At the ML-r2SCAN level, ZrO₂ covered by PbMo (remark: a learned potential made the glass; this method failed a lab check) shows an effective workfunction Φ_eff of 4.20 eV.
At the ML-r2SCAN level, crystalline AuTc on amorphous Al2O3 with 4.5 O/nm² between them (remark: a learned potential made the glass; this method failed a lab check) shows an effective workfunction Φ_eff of 5.59 eV.
According to ML-r2SCAN, HfO₂ covered by crystalline W₃Zr (remark: a learned potential made the glass; this method failed a lab check) has an effective workfunction Φ_eff of 3.72 eV.
At the ML-r2SCAN level, HfO₂ covered by Sn₃Hf, with 2 O/nm² at the interface (remark: a learned potential made the glass; this method failed a lab check) shows an effective workfunction Φ_eff of 4.02 eV.
At the ML-r2SCAN level, HfO₂ covered by Ir₃Al (remark: a learned potential made the glass; this method failed a lab check) shows an effective workfunction Φ_eff of 4.41 eV.
At the ML-r2SCAN level, HfO₂ covered by Zr₃Zn (remark: a learned potential made the glass; this method failed a lab check) shows an effective workfunction Φ_eff of 3.53 eV.
According to ML-r2SCAN, HfO₂ covered by W₃Tc (remark: a learned potential made the glass; this method failed a lab check) has an effective workfunction Φ_eff of 3.91 eV.
According to ML-r2SCAN, Al₂O₃ covered by SrBi (remark: a learned potential made the glass; this method failed a lab check) has an effective workfunction Φ_eff of 3.44 eV.